* 81Al2O3-9.5Sc2O3-9.5SiO2 glass (mol%): an ML model of a learned potential density (d) 2.99 g/cm³